MgCrO₄ (magnesium chromate) (space group P2/c, No. 13), Cu at the Mg position
functional: ML-r2SCAN with HSE06 band edges
remark: further charges may be stable
transition level above valence band (+1/0): 0.88 eV

intermetallic Ti₄Al (121) (space group Imma, No. 74)
functional: ML-DFT (r2SCAN)
surface energy: 2.02 J/m²

tantalum silicide Ta₃Si (space group Cmcm, No. 63)
functional: ML-DFT (r2SCAN)
plasma frequency: 3.11 eV

Li5Ga2C12 (space group P-3m1), (01-17) surface
functional: ML-r2SCAN+rVV10
work function: 3.39 eV

C12H15ClO3 (space group P21)
functional: ML-hybrid DFT (HSE06)
estimated band gap: 4.88 eV

intermetallic YMo₂Zn₃ (space group Immm, No. 71)
functional: ML-DFT (r2SCAN)
formation energy: -0.08 eV per atom

NbO(PO4) (space group Pna21)
functional: ML-HSE06, on the structure from r2SCANh
electronic permittivity in HSE06: 3.45

intermetallic TcAg₂Zn (0001) (space group P3̄1m, No. 162)
functional: ML-DFT (r2SCAN)
work function: 4.27 eV

nickel iridium telluride NiIrTe₄ (space group P2/m, No. 10)
functional: ML-r2SCAN+rVV10
shear modulus: 28.8 GPa

Pd₂Si(112̄1) (Fe2P structure)/Ni(111) interface
functional: ML-r2SCAN+rVV10
remark: this method failed a lab check
work of separation: 3.62 J/m²

a-Si₀.₅₈Ba₀.₄₂OxNy (N/(N+O) = 0.44)
functional: ML-r2SCAN+rVV10
remark: a learned potential made the glass
density: 4.24 g/cm³

cubic BaTe(100)/monoclinic HfZrO₄(001) [ferroelectric hafnia (100)] interface
functional: ML-r2SCAN+rVV10
remark: this method failed a lab check
work of separation: 0.76 J/m²

Li₂ZnGeO₄ (lithium zinc germanate) (space group Pmn2₁, No. 31)
functional: ML-DFT (r2SCAN)
hole mass: 3.6 m_e

BAs(110)/MgEr interface
functional: ML-r2SCAN with HSE06 band edges
remark: this method failed a lab check; 4f levels left out
electron barrier: 1.49 eV

SrCaMgSbAs (110) (space group Cmc2₁, No. 36), from the bulk band edges
functional: ML-r2SCAN+rVV10
ionization potential: 3.36 eV

a-Ta₂O₅-SiO₂-Y₂O₃ (46.2 mol% SiO₂ and 3.8 mol% Y₂O₃, balance Ta₂O₅)
functional: ML-hybrid DFT (HSE06)
remark: a learned potential made the glass
estimated gap with tail states: 4.84 eV

C₇H₈OCr₂ (space group P1̄, No. 2)
functional: ML-r2SCAN+rVV10
hole mass: 23.4 m_e

LiHgAsS₄ (100) (space group I4̄, No. 82)
functional: ML-DFT (r2SCAN)
ionization potential: 6.33 eV

intermetallic Lu₂ZnSn₂ (space group C2/m, No. 12)
functional: ML-DFT (r2SCAN)
estimated band gap: 0.00 eV

barium copper antimonide BaCuSb (space group I4₁md, No. 109)
functional: ML-DFT (r2SCAN)
mean lattice thermal conductivity with one isotope of each element at 300 K by the Boltzmann equation in r2SCAN: 2.44 W/(m K)

Ba₂SrCaSb₂O (space group Immm, No. 71), Nd at the Sr position, at the allowed chemical potentials that minimize its formation energy
functional: ML-r2SCAN with HSE06 band edges
remark: further charges may be stable
formation energy with Fermi level in mid gap: -0.27 eV

Lu2TiBeP2O11 (space group P-1), (01-1) surface
functional: ML-r2SCAN+U
surface energy: 0.87 J/m²

AlN (space group Fm-3m), Tm on Al's site
functional: ML-r2SCAN with HSE06 band edges
remark: further charges may be stable; 4f levels left out
transition level above valence band (0/-1): 6.03 eV

potassium chromium chloride K₅CrCl₈ (space group I4̄, No. 82)
functional: ML-r2SCAN+U and HSE06
static dielectric constant: 5.92